Predictions of a model fitted to DFT for materials that may not exist:

When amorphous Ge54Te29Se17 is calculated with ML-r2SCAN+D3 (remark: a learned potential made the glass), the E_form is 0.01 eV per atom.

When La3ZrFe8 in R3m is calculated with ML-r²SCAN, the enthalpy of formation is 0.13 eV per atom.

We ran ML-r²SCAN on a neutral La vacancy in La2CuN in Cmcm (La-rich) and found that its defect formation enthalpy ΔHf is 2.36 eV.

We ran ML-HSE06 with spin–orbit coupling on the CdSTe (Te content 43.75%)/AlGaSb (Al content 25%) interface, (001) orientation, at the in-plane lattice constant of ZnTe (remark: this method failed a lab check) and found that its conduction band offset Ec(Al0.25Ga0.75Sb) − Ec(CdS0.5625Te0.4375) is 0.70 eV.

When a neutral La vacancy defect (Vac_La) in monoclinic La4O9Sb2 in P21/c, monoclinic (La-rich limit) is calculated with ML-r²SCAN, the defect formation enthalpy ΔHf is 10.32 eV.

We ran ML-r2SCAN+rVV10 with HSE06 band edges on the FeRh(110)/monoclinic HfO2(111) interface (remark: this method failed a lab check) and found that its ΦBn is 1.95 eV.

When Fm-3m CaF2(111) on P4/mbm Hf3Si2(100) is calculated with ML-r2SCAN+rVV10 (remark: this method failed a lab check), the work of separation W_sep is 1.03 J/m2.

We ran ML-r²SCAN on triclinic LiZnAsO4·2H2O in P-1, triclinic and found that its electron band mass is 0.49 m_e.

When a dilute Au impurity in cubic Mo in Im-3m, cubic is calculated with ML-r²SCAN, the enthalpy of dissolution of the solute from its elemental form is 1.25 eV.

When vacancy-mediated C self-diffusion in orthorhombic C6H4BaN2O5 in C222, orthorhombic (ion charge: 1, path: the easiest) is calculated with ML-HSE06 on a learned potential's paths, the migration barrier Em is 1.07 eV.

When one indium and one bismuth atom with their lattice sites swapped in rhombohedral Bi3In2Se2 in R-3m, rhombohedral (charge: 0) is calculated with ML-r²SCAN, the formation energy of a pair of neighbouring anti-site defects is 0.34 eV.

When C10H14MnO9 in P-1 is calculated with ML-r2SCAN+rVV10, the estimated band gap Eg is 2.02 eV.